Estimated by a model fitted to DFT

formula & symmetry & system & theory & result \\
\hline
3C-carborundum & - & Sb_C–Ge_Si pair & ML-predicted HSE06 hybrid DFT & binding energy Eb for Ge_Si (q = 0) + Sb_C (q = +1) → (Ge_Si–Sb_C) (q = +1) (positive means attraction) -0.18 eV \\
polar orthorhombic hafnium dioxide & Pca2_1 & Na_Hf–Li_Hf pair & surrogate HSE06 hybrid DFT & binding energy Eb for EF at the CBM (positive means attraction) -1.21 eV \\